Output of a DFT surrogate for materials that may not exist (not calculations)

Within ML-DFT-r2SCAN, NiRh4Zn5 (space group P4/mmm) is found to have an interband ε2 (2 eV) of 15.

Within ML-DFT-r2SCAN, monoclinic BaCa2Zr4Cu9N (space group Cm) is found to have a cohesive energy of 4.3 eV/atom.

Within ML-DFT-r2SCAN, tetragonal NbTiZn6 (space group P4/mmm) is found to have a wavelength (dip in reflectance) of 517 nm.

monoclinic MnGa4Pt5Au3 (space group P2/m) was studied in ML-DFT-r2SCAN, where its cohesive energy equals 4.5 eV/atom.

rhombohedral Rb2Sn(IO3)6 (space group R-3) (at T = 300 K) was studied in ML-DFT-r2SCAN, where its four phonon percent of heat carrying phonons scattering equals 10.

Within ML-DFT-r2SCAN, triclinic Zn2P2O7 (space group P-1) is found to have a predicted least direct gap slope with log volume of -4.5 eV.

Cs2LiNpCl6 (space group Fm-3m) was studied in ML-r2SCAN+rVV10 shifted to the HSE06 gap, where its Abbe number equals 45.

Within ML-r2SCAN+rVV10 shifted to the HSE06 gap, monoclinic NaOsOCl4 (space group C2/m) is found to have an onset of direct absorption at 1 per μm of 1.7 eV.

tetragonal CaV4Sb3 (space group P4/mmm) was studied in ML-DFT-r2SCAN, where its interband ε2 (5 eV) equals 9.

monoclinic KSc2Mo3O10 (space group P21/c) was studied in ML-DFT-r2SCAN, where its refractive index equals 2.6.

Within ML-DFT-r2SCAN, rhombohedral Zn6InGa8 (space group R-3) is found to have a daylight through a 10 nm film of 10 %.

Within ML-DFT-r2SCAN, AlVO4 (space group P-1) is found to have an elastic constant (C33) of 203 GPa.